ZrP0.9S1.1 has an ML-estimated Debye temperature of 442 kelvins at room temperature.

For comparison, Zr0.268Bi1.072Sb0.58S3.08 has an ML-estimated formation enthalpy of -0.50 eV/atom.

The ML-estimated band gap of N10P4Zn7Zr is 3.40 eV.

The ML-estimated band gap energy of Pd0.2Cs0.8YHgSe3 is 1.49 eV.

ML-estimated bulk modulus K of H4LiTm at 300 K: 69 gigapascals

Datasheet — Ho0.3Ir0.7
ML-estimated elastic constant C13 ........ 147 GPa

MgS6V2 (space group C2) has an ML-estimated band gap that is 0.38 electron volts.

Importantly, the ML-estimated Debye temperature θ_D of LaAlCo4 (space group P6/mmm) is 301 K.